Rough figures, taken from calculations and perturbed at random

At the approximate HSE level, S on O's site next to W on Hf's site in monoclinic HfO2 in P21/c (remark: a level of S_O–W_Hf may be missing) shows a binding energy (positive if they attract) (S_O(0) + W_Hf(-1) → S_O–W_Hf(-1)) of 1.25 eV.
According to approximate HSE, a substitutional Al dopant adjacent to a substitutional P dopant in silicon-I has a binding energy (positive if they attract) (Al_Si(-1) + P_Si(+1) → Al_Si–P_Si(0)) of 0.78 eV.
According to approximate HSE, Ga-site Be adjacent to As-site S in CuAu-I ordered As2GaIn (an ordered alloy) has a binding energy (positive if they attract) (Be_Ga(-1) + S_As(+1) → Be_Ga–S_As(0)) of -0.18 eV.
At the approximate HSE level, As on C's site next to Ge on C's site in C in Fd-3m shows a binding energy (positive if they attract) (As_C(+1) + Ge_C(0) → As_C–Ge_C(+1)) of -2.03 eV.
At the approximate HSE level, O-site S adjacent to an O vacancy defect in β-gallium oxide shows a binding energy (positive if they attract) (S_O(0) + v_O(0) → S_O–v_O(0)) of 0.27 eV.
At the approximate HSE level, Al-site Ca adjacent to Al-site Si in w-aluminum nitride shows a binding energy (positive if they attract) (Fermi level at mid-gap) of 0.61 eV.
At the approximate HSE level, C on N's site next to O on N's site in β-Si3N4 in P63/m shows a binding energy (positive if they attract) (C_N(+1) + O_N(+1) → C_N–O_N(+2)) of -0.75 eV.
At the approximate HSE level, Zr-site Ge adjacent to O-site N in monoclinic zirconia in P21/c shows a binding energy (positive if they attract) (Ge_Zr(0) + N_O(-1) → Ge_Zr–N_O(-1)) of 0.39 eV.
According to approximate HSE, O-site F adjacent to O-site F in anatase titanium dioxide has a binding energy (positive if they attract) (F_O(+1) + F_O(+1) → F_O–F_O(+2)) of -0.09 eV.
According to approximate HSE, an In vacancy defect adjacent to H in an interstitial position in IGZO in P2/m (an ordered alloy) has a binding energy (positive if they attract) (v_In(-3) + H_i(+1) → v_In–H_i(-2)) of 2.43 eV.
According to approximate HSE, N on O's site next to a vacancy of O in theta-Al2O3 in C2/m (remark: a lower state of N_O–v_O(+2) may be missing) has a binding energy (positive if they attract) (N_O(0) + v_O(+2) → N_O–v_O(+2)) of 0.22 eV.
At the approximate HSE level, a substitutional B dopant adjacent to a substitutional S dopant in diamond-cubic germanium shows a binding energy (positive if they attract) (Fermi level at mid-gap) of 0.68 eV.